Learned estimates of DFT results for known or invented materials

Calculations on Ba2HfAl9Ag4Pd (space group I-42d, tetragonal) with ML-r2SCAN meta-GGA yield a states at the Fermi level of 0.36 per eV per atom.